Approximate values from a learned model for known or invented materials:

When Hf$_2$(CN$_2$)F$_6$ (P2) is calculated with ML-r²SCAN, the effective mass of electrons is 3.8 m_e.
We ran ML-r2SCAN with HSE06 band edges on the PdSn$_3$/AlGaN$_2$(0001) metal-semiconductor junction (remark: this method failed a lab check) and found that its electron Schottky barrier is 1.66 eV.
We ran ML-r²SCAN on HfNCl (Pmmn) and found that its bulk elastic modulus is 38.2 GPa.
When the junction between PbZrO$_3$ and KTa$_{0.5}$Nb$_{0.5}$O$_3$ on SrGeO$_3$(001) is calculated with an ML model of a dielectric-dependent hybrid with spin–orbit coupling (remark: this method failed a lab check), the ΔE$_c$ (second layer relative to the first layer) is -0.94 eV.
When Ge$_{17}$Sb$_7$S$_{76}$ glass (at.%) is calculated with ML-r2SCAN+D3 (remark: a learned potential made the glass), the formation energy per atom is -0.14 eV/atom.
When RaAlBSe4 (P-1) (at 300 K) is calculated with ML-r2SCAN+rVV10, the κ$_L$ (isotopically pure) is 1.10 W/m·K.
We ran ML-r²SCAN on a neutral Mo vacancy in MoVGe (P4/nmm) (Mo-rich) and found that its formation energy is 1.70 eV.
We ran ML-r²SCAN on SrZnV$_2$O$_7$ (P2$_1$/c) and found that its effective mass of electrons is 8.0 m_e.
When the (22$\bar{1}$) surface plane of Y$_{17}$MnGe$_5$HfO$_{36}$ (Cm) is calculated with ML-r²SCAN, the surface formation energy is 1.05 J/m².
We ran ML-r2SCAN+rVV10 on a film of L12 NbIr$_3$(100) on tetragonal CaHCl(001) (remark: this method failed a lab check) and found that its work per unit area to separate the interface into two free surfaces is 0.84 J/m².
When Al$_2$O$_3$–TeO$_2$–SrO–TiO$_2$ glass (37.9 mol% Al$_2$O$_3$, 26.2 mol% TeO$_2$, 17.9 mol% SrO, 17.9 mol% TiO$_2$) is calculated with an ML model of a learned potential, the ρ is 3.73 g/cm³.
We ran ML-r2SCAN+rVV10 with HSE06 band edges on cubic MgSe(100)/cubic Y$_2$Ti$_2$O$_7$(100) and found that its ΔE$_v$ (film relative to the substrate) is 2.36 eV.
We ran ML-HSE06 on Ge$_6$Si$_{15}$Sb$_{24}$Te$_{55}$ glass (at.%) (remark: a learned potential made the glass) and found that its predicted E$_g$ (without band tails) is 1.44 eV.
When tetragonal PrOCl(001)/rhombohedral Ca$_2$PI(10$\bar{1}$1) is calculated with ML-r2SCAN+rVV10 with HSE06 band edges (remark: 4f levels left out), the ΔE$_v$ (film relative to the substrate) is -3.38 eV.
When the (100) surface plane of SrZn$_4$O$_5$ (I$\bar{4}$m2) (from the bulk band edges) is calculated with ML-r²SCAN, the E$_{vac}$ − E$_{VBM}$ is 4.98 eV.
When amorphous Ni93Hf7 oxide is calculated with ML-r2SCAN+rVV10 (remark: a learned potential made the glass), the elastic modulus is 109 GPa.